Machine-learning estimates, not calculations

crystal & functional & remark & W$_{sep}$ [J/m²] \\
\hline
film of Ti$_{3}$InN(110) (Pm-3m) on YbHg(110) (Pm-3m) & ML-estimated r²SCAN+rVV10 & - & 2.47 \\
film of Li$_{2}$Se(111) (Fm-3m) on ZnS(110) (F-43m) & ML-estimated r²SCAN+rVV10 & - & 0.46 \\
P6/mmm ThNi2(10-10) on Fm-3m Ir(100) & ML-estimated r²SCAN+rVV10 & - & 5.17 \\
film of Ru(0001) (P6$_{3}$/mmc) on LaAsTe(100) (Pnma) & ML-estimated r²SCAN+rVV10 & this method failed a lab check: work of separation & 2.22 \\
film of TiH$_{2}$(112) (I4/mmm) on ErSb(100) (Fm-3m) & ML-estimated r²SCAN+rVV10 & - & 1.48 \\
Fm-3m RbF(100) on P213 ZrOS(110) & ML-estimated r²SCAN+rVV10 & - & 0.6 \\
film of NbB$_{2}$(10-11) (P6/mmm) on Pd$_{3}$S(001) (Cmcm) & ML-estimated r²SCAN+rVV10 & - & 2.99 \\
I-4 Ti3Ge(110) on Im-3m Fe(110) & ML-estimated r²SCAN+rVV10 & - & 4.02 \\
Fm-3m Co2FeAl(110) on Fd-3m SrPd2(110) & ML-estimated r²SCAN+rVV10 & - & 2.87 \\
film of MgB$_{2}$(10-11) (P6/mmm) on V$_{6}$Si$_{5}$(010) (Ibam) & ML-estimated r²SCAN+rVV10 & - & 3.1 \\
film of Ta$_{2}$Ni(110) (I4/mcm) on RbCaF$_{3}$(110) (Pm-3m) & ML-estimated r²SCAN+rVV10 & this method failed a lab check: work of separation & 1.25 \\
P-3m1 Sb2Te(0001) on Fm-3m TaC(100) & ML-estimated r²SCAN+rVV10 & - & 0.76 \\